Estimates, from a fitted model

# ML-estimated Debye temperature [K]; ML-estimated formation enthalpy [eV atom⁻¹]; ML-estimated bulk modulus B [gigapascals]; ML-estimated melting point [kelvins]
Hf0.76Ta0.24 | 153, -0.05, 109, 2138
ZrP₀.₉₆S₁.₀₄ | 437, -1.47, 121, 1756
GdGa₃ | 256, -0.58, 71, 1373
EuAg₂Nb₃ | 227, 0.01, 105, 1455
MgRuO | 524, -1.60, 183, 1965
ZnAg₂S₂ | 205, -0.42, 65, 1163
As₂CuSc | 278, -0.76, 93, 1265
FeRuCl₆ | 199, -0.90, 16.7, 575
ZnTa₄O₈ | 405, -2.62, 206, 1977
K2MgO2 | 392, -2.03, 52, 1320
CuH₈I₂O₄ | 213, -0.83, 17.9, 514
Ce₅Si₃ | 222, -0.72, 51, 1601
Zr₂Fe₀.₁Ni₀.₉ | 227, -0.35, 112, 1345
ScCoSi3 | 524, -0.62, 127, 1514
BaNiS₁.₈₄Se₀.₁₆ | 290, -1.41, 45.4, 1544
Be₃Bi₂ | 233, 0.12, 60, 1110
La3Ag3As4 | 264, -1.01, 75, 1692
CsSr₂Pb (P6₃/mmc, hexagonal) | 125, -0.49, 17.0, 1102
DyGe₂Ru₃ | 355, -0.52, 181, 1950
Al₃Pd₇TiYb | 265, -0.81, 151, 1529
Te₇Cu₅Ge₂ (C2, monoclinic) | 218, -0.14, 55, 917
La₂Co₂Ga₁.₈N₀.₂C | 284, -0.55, 102, 1368
Li₃InSe₃ | 247, -1.16, 30.7, 1123
Ta₅In₂Al (I4/mcm, tetragonal) | 257, -0.12, 165, 1925